Surrogate-model predictions

* monoclinic HfO2, As substitutional on O complexed with an In substitutional on Hf: ML-predicted HSE06 pair binding energy (positive = bound) for As_O[3+] + In_Hf[-] -> (As_O–In_Hf)[2+] 1.43 eV
* hexagonal GaN, As substitutional on N complexed with a Hf substitutional on Ga: estimated HSE06 pair binding energy (positive = bound) for As_N[+] + Hf_Ga[+] -> (As_N–Hf_Ga)[2+] -0.53 eV
* 4H-SiC [P63mc], Ga substitutional on Si complexed with an interstitial Co atom: surrogate HSE06 pair binding energy (positive = bound) for Ga_Si[-] + Co_i[0] -> (Ga_Si–Co_i)[-] 0.25 eV